Values estimated by a neural network for real and hypothetical materials (not calculations)

| Formula | Symmetry | Method | Elastic stiffness C33 [GPa] |
|---|---|---|---|
| BaScInTe4 | No. 82 | ML-r2SCAN+rVV10 | 32 |
| MnFe3F10 | No. 39 | ML-r2SCAN+U | 165 |